At the ML-HSE06 + spin-orbit coupling level, the AlN/In₀.₁₂₅Al₀.₇₅Ga₀.₁₂₅N heterojunction, pseudomorphic on AlN(101̄0) (remark: this method failed a lab check) shows a hole barrier from the first layer into the second of -0.46 eV.
According to ML-HSE06 + spin-orbit coupling, the InGaSb (25% In)/InAlAs (81.25% In) heterojunction, pseudomorphic on In₀.₆₂₅Al₀.₃₇₅As(001) (remark: this method failed a lab check) has a hole barrier from the first layer into the second of 0.96 eV.
At the ML-HSE06 + spin-orbit coupling level, Ge0.96875Sn0.03125/Si0.78125Ge0.21875 on Ge(110) (remark: this method failed a lab check) shows a hole barrier from the first layer into the second of 0.53 eV.
At the ML-HSE06 + spin-orbit coupling level, the HgMgSe (68.75% Hg)/ZnSe heterojunction, pseudomorphic on Ge(110) (remark: this method failed a lab check) shows a hole barrier from the first layer into the second of 0.53 eV.
At the ML-HSE06 + spin-orbit coupling level, the In₀.₅Ga₀.₅As₀.₇₅Sb₀.₂₅/AlAs heterojunction, pseudomorphic on InP(001) (remark: this method failed a lab check) shows a hole barrier from the first layer into the second of 0.74 eV.
At the ML-HSE06 + spin-orbit coupling level, In0.3125Ga0.6875As0.4375P0.5625/Si0.25Ge0.75 on GaAs(001) (remark: this method failed a lab check) shows a hole barrier from the first layer into the second of -0.55 eV.
According to ML-HSE06 + spin-orbit coupling, In0.875Al0.125As0.5625P0.4375/AlP0.25Sb0.75 on GaSb(110) (remark: this method failed a lab check) has a hole barrier from the first layer into the second of -0.27 eV.
According to ML-HSE06 + spin-orbit coupling, In0.125Ga0.875As0.625P0.375/GaAs on GaAs(001) (remark: this method failed a lab check) has a hole barrier from the first layer into the second of -0.13 eV.
According to ML-HSE06 + spin-orbit coupling, Al0.5625Ga0.4375As/Ge0.875Sn0.125 on InP(001) (remark: this method failed a lab check) has a hole barrier from the first layer into the second of -0.83 eV.
According to ML-HSE06 + spin-orbit coupling, the AlGaAs (6.25% Al)/InAlP (50% In) heterojunction, pseudomorphic on GaAs(001) (remark: this method failed a lab check) has a hole barrier from the first layer into the second of 0.73 eV.
At the ML-HSE06 + spin-orbit coupling level, GaAs/In0.4375Al0.1875Ga0.375As on InP(001) (remark: this method failed a lab check) shows a hole barrier from the first layer into the second of 0.26 eV.
According to ML-HSE06 + spin-orbit coupling, the InAlN (6.25% In)/AlGaN (50% Al) heterojunction, pseudomorphic on ZnO(0001) (remark: this method failed a lab check) has a hole barrier from the first layer into the second of -0.21 eV.
At the ML-HSE06 + spin-orbit coupling level, the MgS₀.₃₇₅Se₀.₃₁₂₅Te₀.₃₁₂₅/In₀.₃₇₅Al₀.₆₂₅As₀.₇₅Sb₀.₂₅ heterojunction, pseudomorphic on Zn₀.₈₁₂₅Mg₀.₁₈₇₅Te(001) (remark: this method failed a lab check) shows a hole barrier from the first layer into the second of -1.26 eV.
At the ML-HSE06 + spin-orbit coupling level, the Hg₀.₃₇₅Cd₀.₅Mg₀.₁₂₅S₀.₁₈₇₅Se₀.₂₅Te₀.₅₆₂₅/GaAsSb (93.75% Sb) heterojunction, pseudomorphic on GaSb(110) (remark: this method failed a lab check) shows a hole barrier from the first layer into the second of -0.70 eV.
At the ML-HSE06 + spin-orbit coupling level, the InPSb (6.25% Sb)/InAlAs (31.25% In) heterojunction, pseudomorphic on AlAs(110) (remark: this method failed a lab check) shows a hole barrier from the first layer into the second of 0.21 eV.
According to ML-HSE06 + spin-orbit coupling, Al0.5625Ga0.4375P/GaAs0.5Sb0.5 on AlP(001) (remark: this method failed a lab check) has a hole barrier from the first layer into the second of -1.65 eV.